Surrogate-model predictions

formula  symmetry  system  theory  result
anatase O2Ti  I4_1/amd, no. 141  Ta_Ti–S_O pair  surrogate HSE06  pair binding energy (positive = bound) for Fermi level at the host's own trapped hole's level -1.99 eV
cubic AsB  F-43m, no. 216  vanadium interstitial paired with As-site Br  ML-predicted HSE06  pair binding energy (positive = bound) for Br_As⁰ + vanadium_i⁰ ⇌ (Br_As-vanadium_i)⁰ 0.81 eV